# Estimates from a network trained on simulations for known or invented materials

[ML-r2SCANh] ordered MgSiAs0.5P1.5 [C2]: static dielectric constant ε_0 = 10
[ML-r2SCAN] MgCuAl2GeAs3S2 [C222]: static dielectric constant ε_0 = 11
[ML-r2SCAN+U and HSE06] AlBO3 [C2/c]: static dielectric constant ε_0 = 8
[ML-r2SCAN+U and HSE06] GaAl7O12 [R-3]: static dielectric constant ε_0 = 10
[ML-r2SCAN] zircon-type NbBO4: static dielectric constant ε_0 = 16
[ML-r2SCAN] Na2PrIO6 [P21/c]: static dielectric constant ε_0 = 14
[ML-r2SCAN and r2SCAN+rVV10] La4N2O3 [C2/m]: static dielectric constant ε_0 = 24
[ML-r2SCAN+rVV10] MgBeSn8Te2S8 [P21]: static dielectric constant ε_0 = 29